Predictions of a model fitted to DFT for materials that may not exist.

According to ML-r2SCAN meta-GGA, CaBiAlB2O7 (No. 35) has a low-frequency dielectric constant of 19. According to an ML model of a dielectric-dependent hybrid with spin–orbit coupling, Ba0.5Ca0.5TiO3/SrSn0.5Ge0.5O3 on AgTaO3(001) (remark: this method failed a lab check) has a CBO (SrSn0.5Ge0.5O3 relative to Ba0.5Ca0.5TiO3) of -0.4 eV. According to ML-RPBE, a (210)-oriented surface of Pd5SiAs (No. 123) has a RPBE adsorption energy of OH of -0.1 eV. At the ML-r2SCAN+rVV10 level, amorphous B-Ca-Si-O-N (cation ratio B:Ca:Si = 63:21:16, N/(N+O) = 0.05) (remark: a learned potential made the glass) shows an elastic modulus of 54 GPa. According to ML-r2SCAN meta-GGA, amorphous Zn50Ga30In20 oxide (remark: a learned potential made the glass) has an ε(0) of 13. At the ML-DD-RSH-CAM level, the point defect Nb(Ti) in Na2TiO3 (No. 63) (remark: further charges may be stable) shows a donor level (0/+) above Ev of 5.3 eV. At the ML-r2SCAN+rVV10 level, Na(110) on MoB2(01−12) (rhombohedral MoB2 structure) (remark: this method failed a lab check) shows a reversible work per unit area to separate the interface into two free surfaces of 1.6 J m-2. At the ML-r2SCAN meta-GGA level, MgGd2ZrO6 (No. 73) shows a rigidity modulus of 65 GPa.